Every entry in this file is a machine-learned estimate of what the listed functional would return, not a calculated or measured result. Some random noise has been added.

The capture energy (drop in energy on adding one neutral interstitial to the neutral cluster) obtained with ML-HSE06 for the defect in diamond cubic Si (Fd-3m) made by adding one Pt atom in an interstitial position to the vacancy-dopant cluster InV is 4.03 eV.
Result for an interstitial S atom held at a single Mg4V defect in diamond cubic Si (Fd-3m), ML-HSE06 level, interstitial trapping energy (energy before capture minus energy after, neutral charge states throughout): 4.8 eV.
Applied to a Co interstitial defect neighboring Ni replacing Si (Co_i–Ni_Si) in zincblende SiGe (F-43m, an ordered alloy), ML-HSE06 gives the pairing energy (neutral pair from neutral constituents, positive means attraction) as 1.6 eV.
The ML-HSE06 result for the trapping energy (energy released when the neutral cluster binds one more neutral interstitial) of the complex formed when one Au atom in an interstitial position joins the vacancy-centred Ge4V cluster in diamond cubic silicon (Fd-3m) is 5.2 eV.
Within the ML-HSE06 approximation, the association energy for neutral defects (energy cost of separating the pair) for interstitial hafnium neighboring interstitial tantalum in zinc-blende Si0.5Ge0.5 (alloy in an ordered configuration) takes the value about 1.46 eV.
Result for one Ag atom in an interstitial position held at a complex of one vacancy and four S on adjoining lattice sites in germanium (Ge), ML-HSE06 level, trapping energy (energy released when the neutral cluster binds one more neutral interstitial): about 2.2 eV.
ML-HSE06 pair binding energy for neutral defects (> 0 is attractive) for Pd on Si's site next to interstitial Nb in zinc-blende SiGe (F-43m, an ordered alloy): about 1.95 eV.
Entry for one F atom in an interstitial position bound to a single N4V defect in Si (elemental silicon): ML-HSE06 trapping energy (energy released when the neutral cluster binds one more neutral interstitial) = 1.61 eV.
The ML-HSE06 functional places the binding energy (positive if they attract) (between neutral defects) for the Ni_{Ge}–In_{Ge} center in zincblende SiGe (#216, ordered arrangement of the alloy atoms) at 0.3 eV.
The ML-HSE06 functional places the complex binding energy for neutral pair from neutral constituents (> 0 is attractive) for an Ag interstitial defect complexed with a S interstitial defect in zinc-blende Si0.5Ge0.5 (F-43m, ordered arrangement of the alloy atoms) at about 0.8 eV.
